Estimates, from a fitted model

Mo3C2 possesses an ML-estimated hardness H of 19 GPa.